Estimated by a model fitted to DFT

{"formula": "Im-3m Cs(110) on Fm-3m HoTe(100)", "xc": "ML-predicted r2SCAN+rVV10", "work of separation [J/m²]": 0.44}